HfTeSe4 (No. 10) by ML-r2SCAN+rVV10 → hole mass 0.317 m_e
RhOF (No. 62) by ML-r2SCAN, averaged at 300 K, over all directions → mean hole mass 3.5 mₑ
AlNSCl3 (P21/c) by ML-r2SCAN+rVV10 → hole mass 9.5 m_e
Cs2NaSr4CaLaCl16 (No. 14) by ML-r2SCAN+rVV10 → hole mass 12.5 m_e
K4SrU3O12 (No. 229) by ML-r2SCAN → hole mass 2.25 m_e
Na3LaTa4O12F2 (No. 57) by ML-r2SCAN → hole mass 2.97 m_e
C10H22O2Sn (No. 2) by ML-r2SCAN+U+rVV10 → hole mass 7.5 m_e
Tl2Hf7CI18 (No. 148) by ML-r2SCAN+rVV10 → hole mass 5.0 m_e
K2Pb3Br8 (No. 12) by ML-r2SCAN+rVV10 → hole mass 3.4 m_e
Na2Sr6Mn2Ru2O17 (No. 194) by ML-r2SCAN+U → hole mass 11.0 m_e
Li3Y2UPo6 (No. 12) by ML-r2SCAN → hole mass 4.5 m_e
V4TeSO16 (No. 146) by ML-r2SCAN → hole mass 6.4 m_e
MgZrSe3 (C2/m) by ML-r2SCAN+rVV10 → hole mass 0.60 m_e
Rb2Na4Mg2B3H19 (No. 111) by ML-r2SCAN → hole mass 2.81 m_e
ZnAl3O4(OH)3 (No. 14) by ML-r2SCAN → hole mass 4.2 m_e
Rb2Tl2In3GaCl16 (No. 148) by ML-r2SCAN+rVV10 → hole mass 6.3 m_e
Na2Li4Pd3F18 (Cmme) by ML-r2SCAN → hole mass 9.8 m_e
CuUO3Cl (No. 74) by ML-r2SCAN+rVV10 → hole mass 7.2 m_e
Ba3ZrSnO7 (No. 9) by an ML model of a calculation of effective masses (r2SCAN on HSE06's structure, without spin-orbit coupling) → mean hole mass 3.3 mₑ
RbAg5Cl4F2 (No. 33) by ML-r2SCAN+rVV10 → hole mass 2.32 m_e
CsLu2Li3S5 (No. 9) by ML-r2SCAN → hole mass 1.20 m_e
La2Y2Ge2Se3O7 (No. 146) by ML-r2SCAN → hole mass 1.24 m_e
NiBa(SeO4)2 (No. 14) by ML-r2SCAN → hole mass 10.1 m_e
Rb5NaY2Br4Cl8 (No. 2) by ML-r2SCAN+rVV10 → hole mass 8.8 m_e